Throughout this document, values are a machine-learned model's estimates of what the named functional would produce, not calculations or measurements. Some random noise has been added.

In this work, the bulk-to-interface segregation energy for the Er3Si5/Ge(110) heterointerface hosting substitutional P on the Ge site (remark: an idealized interface) at the surrogate r2SCAN level is -1.70 eV.
According to surrogate r2SCAN, the segregation energy (energy change on moving the dopant from inside the semiconductor to its most stable interface site) for an extra Fe atom between lattice sites at the interface between Pt2Sn3 (relaxed from COD 1522860) and Si(110) (remark: an idealized interface) equals -1.6 eV.
Result for the amorphous Al0.6Hf0.4O1.7/SiGe(001) interface with As on a host lattice site (remark: an idealized interface; a learned potential made the glass), surrogate r2SCAN level, interfacial dopant segregation energy: -0.3 eV.
The surrogate r2SCAN prediction for the best-site segregation energy (interface minus semiconductor interior) of a single Sn atom replacing Si located at the Si(001)/ScB2 (relaxed from COD 1510831) boundary (remark: an idealized interface) is -0.6 eV.
The short answer is that the surrogate r2SCAN segregation energy (negative when the best interface site is more stable than a site inside the semiconductor) for the amorphous Ti0.8B0.2O1.63N0.18/SiGe(001) interface with Hf at an interstitial site (remark: an idealized interface; a learned potential made the glass) is -3.6 eV.
Applied to S at a site normally held by Si where ZrVSi meets SiGe(001) (remark: an idealized interface), surrogate r2SCAN gives the segregation energy per atom (most stable interface position minus a position inside the semiconductor) as -3.0 eV.
Evaluating the dopant segregation energy (best interface site relative to the semiconductor interior, negative if the interface is preferred) for Al at an interstitial site at the boundary between SiGe(110) and a film of Pb (remark: an idealized interface) with surrogate r2SCAN gives about -2.57 eV.
The table lists the surrogate r2SCAN bulk-to-interface transfer energy (dopant energy at the best interface site minus that in the semiconductor) for the ScP/Si(001) heterointerface hosting a single Zn atom replacing Si (remark: an idealized interface) as -2.0 eV.
The segregation energy obtained with surrogate r2SCAN for a single Sc interstitial at the interface of Ge(110) with an overlayer of C49-TiSi2 (remark: an idealized interface) is -2.5 eV.
